| crystal | symmetry | system | functional | remark | result |
|---|---|---|---|---|---|
| nickel chromium selenide (Ni2CrSe4) | Imma, No. 74 | - | ML-r²SCAN | - | formation energy from the elements -0.5 eV per atom |
| film of ErZn12 on SiGe(100) | - | - | ML-r2SCAN with HSE06 band edges | this method failed a lab check; 4f levels left out | Schottky barrier Φn 0.5 eV |
| sodium zirconium molybdenum oxide (Na2ZrMoO6) | P-31c, No. 163 | - | ML-r²SCAN | - | estimated band-gap energy 3.0 eV |
| C18H17PO4 | P2_1, No. 4 | - | ML-r2SCAN+rVV10 | - | effective mass of electrons 8 m0 |
| C16H18O6 | Cm, No. 8 | (211) facet, from the bulk band edges | ML-HSE | - | ionization potential 6.4 eV |
| NaLaMgWO6 | P-1, No. 2 | - | ML-r2SCANh | - | low-frequency dielectric constant 22 |
| ordered Ga0.25Al0.75N | P-43m, No. 215 | N-on-Al antisite | ML-r2SCAN with HSE06 band edges | further charges may be stable | (−1/0) thermodynamic transition level above the valence band edge 2.8 eV |
| europium tin oxide (Eu2Sn2O7) | Fd-3m, No. 227 | (110) facet, from the bulk band edges | ML-HSE | - | ionization potential 6.7 eV |
| amorphous Ga2O3–ZnO–SiO2 (40.8 mol% Ga2O3, 45.1 mol% ZnO, 14.1 mol% SiO2) | - | - | ML-r²SCAN | a learned potential made the glass | dielectric constant κ (static) 11 |
| largely disordered Al3Cd on amorphous HfO2 | - | - | ML-r²SCAN | a learned potential made the glass; this method failed a lab check | Φm,eff 3.5 eV |
| GaSb/Al0.9375In0.0625As heterojunction, (001) orientation, at the in-plane lattice constant of InAs | - | - | ML-HSE06 + spin-orbit coupling | this method failed a lab check | valence band offset of the first layer with respect to the second layer 0.8 eV |
| Ba2GeAs2 | P2_1/c, No. 14 | (010) facet, from the bulk band edges | ML-HSE | - | ionization potential 3.0 eV |